Note: every value here is a machine-learned estimate of the named method's result; none was calculated or measured. Some random noise has been added.

The predicted relaxed work of separation for Ir(111) on B-type pentoxide-structured Nb₂O₅(110) with magnesium impurities at 1.4e15 cm⁻² between them (remark: this method failed a lab check: a work of adhesion's change between two substrates), using ML-r2SCAN+rVV10, is about 3.01 J/m^2.
The short answer is that the ML-HSE06 hybrid DFT binding energy (neutral pair from neutral constituents, energy released on pairing) for the Mn interstitial next to the Sc interstitial in CdTe is 1.9 eV.
Here the cumulative binding energy for the vacancy-centred S2GaV cluster in diamond cubic Si (Fd-3m) (remark: all defects neutral) is given by ML-HSE06 hybrid DFT as about 7.0 eV.
[ML-r2SCAN meta-GGA] The interfacial segregation energy (energy at the preferred interface site, taking the semiconductor interior as zero) for the O_i defect at the Si(001) face beneath a layer of HfRh (relaxed from COD 1522742) (remark: an idealized interface) is about -0.2 eV.
In the case of the Pt(111)/antifluorite-structured Li₂O(111) interface with boron at 0.89 monolayer coverage (remark: not checked against measurements), the relaxed adhesion energy (work per area to split the interface, minimized over which surface keeps the impurity) from ML-r2SCAN meta-GGA is 1.2 J/m^2.
